Estimates for ideal, clean interfaces

According to estimated r2SCAN+rVV10, P6_3/mmc Tl (10-11) on top of Fm-3m Au (100) has a work of separation of 1.74 J/m².

At the estimated r2SCAN+rVV10 level, Cmcm BaPd (010) on top of P-62m TaN (10-10) shows a work of separation of 2.28 J/m².

According to estimated r2SCAN+rVV10, Im-3m Ra (100) on top of R-3c LaAlO3 (11-20) (remark: this method failed a lab check: work of separation) has a work of separation of 0.74 J/m².

According to estimated r2SCAN+rVV10, Pnma Pt2Ge3(001) on Fm-3m KBr(100) (remark: this method failed a lab check: work of separation) has a work of separation of 0.31 J/m².

At the estimated r2SCAN+rVV10 level, P6_3/mmc CuS (0001) on top of P6_3/mmc NiSb (0001) shows a work of separation of 2.9 J/m².

At the estimated r2SCAN+rVV10 level, P-3m1 Hf2N2S(01-11) on R-3m KErTe2(10-11) shows a work of separation of 0.39 J/m².

At the estimated r2SCAN+rVV10 level, F-43m CuBr(110) on I4/mmm Sr3Ti2O7(001) shows a work of separation of 0.57 J/m².

At the estimated r2SCAN+rVV10 level, Pnma HfSi (001) on top of Pm-3m LaPb3 (110) shows a work of separation of 1.81 J/m².

According to estimated r2SCAN+rVV10, F-43m CuCl (110) on top of P6_3/mmc CuScO2 (11-20) has a work of separation of 0.94 J/m².

At the estimated r2SCAN+rVV10 level, C2/c Cu6Sn5 (110) on top of P6_3/mmc Hf (0001) shows a work of separation of 3.23 J/m².

According to estimated r2SCAN+rVV10, Pm-3m ThRh3(100) on P4/nmm LiOH(001) (remark: this method failed a lab check: work of separation) has a work of separation of 0.61 J/m².

According to estimated r2SCAN+rVV10, P63/mmc Co(10-11) on Fd-3m YNi2(100) has a work of separation of 3.46 J/m².